Estimates from a network trained on simulations for possibly hypothetical materials (not first-principles results):

Task: estimate the ML-DFT (r2SCAN) result for Al2 F42 Mo1 Y11 (space group P1).
Answer: conduction-band effective mass 18.8 m_e

Task: estimate the ML-r²SCAN+rVV10 result for Mg1 Rb1 S3 Sc1 (space group Cmcm).
Answer: conduction-band effective mass 1.11 m_e